Approximate values from a learned model for real and hypothetical materials (not first-principles results).

[ML-r²SCAN] Sc3Zr2N4 [C2/m]: bulk modulus B_0 = 183 GPa
[ML-r2SCAN+rVV10 with HSE06 band edges] TiSe2/1L-PdSe2 contact (remark: this method failed a lab check): n-SBH = 1.61 eV
[ML-DD-r2SCANH with spin-orbit coupling] MgZnTeO4 [P4122]: estimated energy gap = 4.86 eV
[ML-r2SCAN+rVV10 with HSE06 band edges] Pnma NiSi(001) on Cmc21 BaZnF4(010) (remark: this method failed a lab check): n-SBH = 1.04 eV
[ML-r2SCAN with HSE06 band edges] BiPO4 [Pmn2_1], Bi vacancy (VBi), in the growth that favours it most (remark: further charges may be stable): formation energy with the Fermi level at midgap = 1.43 eV
[ML-r2SCAN+rVV10] Ag19Cu13FO2 [P2_1]: estimated energy gap = 0.00 eV
[ML-r²SCAN] Mn9V6Cu22Au33 [C2/m]: plasma frequency ω_p = 3.27 eV
[ML-r2SCAN+rVV10 and HSE06] Li2CoCuI2O8 [P-1]: high-frequency dielectric constant ε_∞ = 3.78
[ML-PBEsol] ZrPt2In [P4/mmm], (211) face: workfunction = 4.21 eV
[ML-r2SCAN with HSE06 band edges] RhO2 on Si (100), with In segregated at the interface (remark: this method failed a lab check): n-SBH = 0.62 eV
[ML-r2SCAN with HSE06's shift] a-Sn68Te23Ge9 (remark: a learned potential made the glass; this method failed a lab check): estimated E_Tauc = 0.27 eV
[ML-r²SCAN] La in Ta at 550 K: grain boundary segregation free energy = -1.35 eV
[ML-r²SCAN] La2O2(O2) [C2/m], neutral La vacancy (VLa), La-rich: formation enthalpy = 12.96 eV
[ML-r2SCAN+rVV10] Cu2InBSe4 [Pa-3], temperature: 300: average LTC at room temperature excluding isotope scattering, from r2SCAN Boltzmann transport calculations = 1.58 W/m-K
[ML-r²SCAN] Ta2CrFeC3 [Cm]: E_form = -0.29 eV per atom
[ML-r2SCAN+rVV10 with HSE06 band edges] In3AsP2 [Cc], Ge substituting for P (GeP), in the growth that favours it most (remark: further charges may be stable): formation energy with the Fermi level at midgap = 0.68 eV
[ML-r²SCAN] Li3ScBi2Se6 [C2/m]: estimated energy gap = 1.86 eV
[ML-r²SCAN] Nb6GaSn [Amm2]: electrical resistivity at 300 K = 56 μΩ-cm
[ML-HSE06] Fe2F5 [C2/c]: estimated energy gap = 1.26 eV
[ML-r²SCAN] HfIr3C4 [Pm-3m]: electrical resistivity at 300 K = 34.5 μΩ-cm
[ML-HSE06] Tl2Ag2GeS4 [C222]: estimated energy gap = 1.71 eV
[ML-HSE06] a-Al0.54Si0.46O1.11N0.41 (remark: a learned potential made the glass): estimated energy gap including band tails = 4.46 eV
[ML-r2SCAN+rVV10] a-Hf78H22 (2.268 g/cc) (remark: a learned potential made the glass): modulus of elasticity = 103 GPa
[ML-r²SCAN] amorphous Mg59Zn26W15 oxide (remark: a learned potential made the glass): static relative permittivity ε_r = 12.5